Machine-learning estimates for possibly hypothetical materials

monoclinic NaHfI4Cl7 in No. 4; ML-r²SCAN+rVV10; estimated bandgap 1.67 eV